HfH<sub>2</sub> (112) [I4/mmm] on top of MgF<sub>2</sub> (100) [P4<sub>2</sub>/mnm], fit 2 by ML-r2SCAN+rVV10 (remark: this method failed a lab check) → W<sub>sep</sub> 0.87 J/m^2
Cu2ZnGeS4 (001)/ZnPtF6 (01-12) heterointerface by ML-r2SCAN+rVV10 with HSE06 band edges → valence band offset of Cu<sub>2</sub>ZnGeS<sub>4</sub> with respect to ZnPtF<sub>6</sub> 3.22 eV
La2Cd2O3Se2 in I4/mmm by ML-r²SCAN (remark: without LO-TO splitting) → ω<sub>max</sub>(Γ) 491 1/cm
perovskite LaLuO<sub>3</sub>, Zr<sub>La</sub> defect by ML-r2SCAN with HSE06 band edges (remark: further charges may be stable) → (+/0) charge transition level above the VBM 4.85 eV
TiCoIn in P-62m by ML-r²SCAN → ΔH<sub>f</sub> -0.18 eV per atom
Ag<sub>2</sub>MnGeS<sub>4</sub> in I-4 by ML-r²SCAN → effective mass of a hole (m*<sub>h</sub>) 2.19 m_e
Al<sub>2</sub>GeSe (110) surface in I-42d, from the bulk band edges by ML-HSE06 → IP 5.44 eV
junction between SrGeO<sub>3</sub> and Y<sub>0.5</sub>Bi<sub>0.5</sub>Sc<sub>0.25</sub>In<sub>0.75</sub>O<sub>3</sub>, pseudomorphic on GdScO<sub>3</sub>(001) by an ML model of a dielectric-dependent hybrid + spin-orbit coupling (remark: this method failed a lab check) → valence band offset of SrGeO<sub>3</sub> with respect to Y<sub>0.5</sub>Bi<sub>0.5</sub>Sc<sub>0.25</sub>In<sub>0.75</sub>O<sub>3</sub> -0.87 eV
Ga<sub>2</sub>AsP (110)/Lu<sub>3</sub>Si<sub>5</sub> interface by ML-r2SCAN with HSE06 band edges (remark: this method failed a lab check) → n-type SBH 0.99 eV
Y3V6As2C4 in P1 by ML-r²SCAN → ΔH<sub>f</sub> -0.72 eV per atom
Pd<sub>2</sub>TiO<sub>6</sub> in P4<sub>2</sub>/mnm by ML-HSE06 → estimated VBM–CBM gap 1.43 eV
Cs<sub>3</sub>YTh<sub>2</sub>Te<sub>6</sub> (110) surface in C2/m by ML-r2SCAN+rVV10 → vacuum work function 2.25 eV
Mg<sub>6</sub>GeO<sub>8</sub> in Fm-3m, Li<sub>Mg</sub> defect by ML-DD-RSH-CAM (remark: further charges may be stable) → (0/-) charge transition level above the VBM 2.38 eV
a-Cu<sub>9</sub>Si<sub>36</sub>C<sub>25</sub>H<sub>30</sub> (at.%, 2.450 g/cm3) by ML-r²SCAN (remark: a learned potential made the glass) → static k value 10.5
Rh7Zn in I4/mmm, Zn and Rh on each other's sites, charge: 0 by ML-r²SCAN → formation energy of a pair of neighbouring anti-site defects 0.03 eV
LiY2Mg4AlB13 in Cccm, (101) surface by ML-r²SCAN → surface energy σ 1.86 J/m^2